Predictions of a model fitted to DFT for known or invented materials (not first-principles results)

ML-r²SCAN run on tetragonal La3YSn12 (#123) finished: 12 component of the elastic stiffness tensor in Voigt notation = 48 GPa